{"formula": "sodium sulfide (NaS)", "sg": "Pnma", "xc": "ML-r2SCAN+rVV10 shifted to the HSE06 gap", "n(589 nm)": 2.03}
{"formula": "CaMgCd3Se8", "sg": "P-1", "xc": "ML-r2SCAN+rVV10 shifted to the HSE06 gap", "n(589 nm)": 3.17}
{"formula": "potassium scandium gallium bromide (K2ScGaBr4)", "sg": "P2/m", "xc": "ML-r2SCAN+rVV10 shifted to the HSE06 gap", "n(589 nm)": 2.09}
{"formula": "CdRh2Se4", "sg": "Fd-3m", "xc": "ML-r2SCAN+rVV10 shifted to the HSE06 gap", "n(589 nm)": 4.63}
{"formula": "AcBSe3", "sg": "P21/m", "xc": "ML-r2SCAN shifted to the HSE06 gap + SOC", "n(589 nm)": 2.79}
{"formula": "AcZr3Bi2BrO10", "sg": "Cmcm", "xc": "ML-r2SCAN shifted to the HSE06 gap", "n(589 nm)": 2.25}
{"formula": "C12H12F4O8Fe", "sg": "P-1", "xc": "ML-r2SCAN+rVV10 shifted to the HSE06 gap", "n(589 nm)": 1.67}
{"formula": "MnPtZrO6", "sg": "P42nm", "xc": "ML-r2SCAN+U shifted to the HSE06 gap", "n(589 nm)": 2.79}
{"formula": "rubidium zinc chloride (Rb2ZnCl6)", "sg": "I4/mmm", "xc": "ML-r2SCAN shifted to the HSE06 gap", "n(589 nm)": 2.27}
{"formula": "Na2VO2(PO4)", "sg": "P21/c", "xc": "ML-r2SCAN shifted to the HSE06 gap", "n(589 nm)": 1.72}
{"formula": "Cd3Te2S", "sg": "Cc", "xc": "ML-r2SCAN+rVV10 shifted to the HSE06 gap", "n(589 nm)": 2.89}
{"formula": "Rb2Bi2Se3F2", "sg": "P-1", "xc": "ML-r2SCAN+rVV10 shifted to the HSE06 gap", "n(589 nm)": 3.35}
{"formula": "Fr6HCl3F2", "sg": "C2/m", "xc": "ML-r2SCAN+rVV10 shifted to the HSE06 gap", "n(589 nm)": 1.67}
{"formula": "KCu(CO3)2", "sg": "R-3", "xc": "ML-r2SCAN shifted to the HSE06 gap", "n(589 nm)": 2.81}
{"formula": "Cs3YBi2S6", "sg": "C2/m", "xc": "ML-r2SCAN shifted to the HSE06 gap + SOC", "n(589 nm)": 3.04}
{"formula": "C5H4Cl2N2O", "sg": "Pna21", "xc": "ML-r2SCAN shifted to the HSE06 gap", "n(589 nm)": 1.78}
{"formula": "ScAl(AsO4)2", "sg": "I-4m2", "xc": "ML-r2SCAN shifted to the HSE06 gap", "n(589 nm)": 1.88}
{"formula": "TlPuCl6", "sg": "C2/m", "xc": "ML-r2SCAN+rVV10 shifted to the HSE06 gap", "n(589 nm)": 2.19}
{"formula": "barium cerium lithium sulfide (Ba2CeLi2S5)", "sg": "C2/m", "xc": "ML-r2SCAN+rVV10 shifted to the HSE06 gap", "n(589 nm)": 2.48}
{"formula": "GeRhF6", "sg": "C2/m", "xc": "ML-r2SCAN+U shifted to the HSE06 gap", "n(589 nm)": 1.65}
{"formula": "InBr3F6", "sg": "P21", "xc": "ML-r2SCAN+rVV10 shifted to the HSE06 gap", "n(589 nm)": 1.79}
{"formula": "K4Ta3Te7W6Se13", "sg": "P-1", "xc": "ML-r2SCAN shifted to the HSE06 gap + SOC", "n(589 nm)": 3.46}
{"formula": "sodium molybdenum nitride (Na3MoN3)", "sg": "Cc", "xc": "ML-r2SCAN shifted to the HSE06 gap", "n(589 nm)": 2.46}
{"formula": "K2FeCl2F2", "sg": "C2/m", "xc": "ML-r2SCAN+U shifted to the HSE06 gap", "n(589 nm)": 1.62}